We used a machine-learned model to estimate what the named method would give for every value below; these are not calculations or measurements. Some random noise has been added.

If you need the impurity-modified work of separation for the NiAl(110)/K-ended KMgF3(001) (cubic perovskite structure) boundary decorated with 5.3 N atoms per square nanometre (remark: this method failed a lab check: a work of adhesion's change between two substrates), ML-predicted r2SCAN+rVV10 gives 0.8 J/m².
ML-predicted r2SCAN predicts the segregation energy (energy change on moving the dopant from inside the semiconductor to its most stable interface site) for a single Fe interstitial sitting between the HfSi film and the Ge(110) surface (remark: an idealized interface) to be -2.9 eV.
Here the pairing energy (isolated neutral defects minus neutral pair, positive if bound) for the 1NN complex of W substituting for Ge with the H_Ge substitutional defect in Ge is given by ML-predicted HSE06 as 2.03 eV.
For reference, the ML-predicted HSE06 association energy (energy released on pairing, with all species neutral) for the Pt_i defect with an extra Pd atom between lattice sites as its nearest neighbour in SiGe, ordered as zinc blende (the real alloy is random) is 0.80 eV.
Density functional theory with ML-predicted HSE06 puts the neutral-pair binding energy for the B_i defect captured by a single In vacancy in crystalline InGaZnO4, with Ga and Zn ordered in rows at 6.5 eV.
Note on a single Mo atom replacing Cu with Te occupying one O site as its nearest neighbour in cuprite Cu2O (remark: all defects neutral): binding energy with ML-predicted HSE06 is 0.16 eV.
As for Ag at an interstitial site at the plane of contact between Pt3In and Si(110) (remark: an idealized interface), the segregation energy (dopant energy at the best interface site minus that inside the semiconductor) with ML-predicted r2SCAN comes out at about -2.03 eV.
Note that the ML-predicted r2SCAN+rVV10 relaxed film-substrate work of separation for the interface between Ag(111) and Ta-ended TaN(0001) (ε-TaN structure) containing an amount of S equivalent to 0.38 ML (remark: this method has passed no lab check, and failed one on pairs that react) is 1.0 J/m².
The ML-predicted r2SCAN functional places the segregation energy (energy change on moving the dopant from inside the semiconductor to its most stable interface site) for Zn on the Ge sublattice placed at the Sc (hcp)-on-Ge(111) interface (remark: an idealized interface) at -0.67 eV.
For a system consisting of an interstitial C atom bound to a dopant-vacancy complex of composition Ga3V in silicon (remark: all defects neutral), the ML-predicted HSE06 stepwise interstitial binding energy is 4.5 eV.
